Compound	Space group	System	Method	Remark	Result
Y6Pd2Si	P-62m	-	ML-r²SCAN	-	Drude plasma energy ħΩ_p 2.04 eV
P-6m2 WC(10-10) grown on F-43m ThNiSn(100)	-	-	ML-r²SCAN+rVV10	this method failed a lab check	work of interfacial separation 3.07 J/m^2
Zr0.4Al0.36Hf0.15Y0.09OxNy glass (N/(N+O) = 0.71)	-	-	ML-r²SCAN	a learned potential made the glass	static relative permittivity 21.7
Gd6SeO12	R-3	at 300 K	ML-r²SCAN	-	lattice contribution to thermal conductivity in the isotopically pure limit 5.0 W m-1 K-1
KPbLaBr6	P-31c	-	ML-HSE06	-	predicted bandgap energy 4.95 eV
(NH4)3Cu4F11	C2	-	ML-r²SCAN+U	-	electron band mass 12.2 m_0
Li4Si3Ag2Hg3O12	P4/mmm	substitutional Ca on the Hg site (Ca_Hg)	ML-HSE06	further charges may be stable	transition level ε(-/0) measured from the VBM 2.56 eV
film of TiN(001) on YAlO3(100)	-	-	ML-r²SCAN+rVV10 with HSE06 band edges	-	n-type barrier height 2.50 eV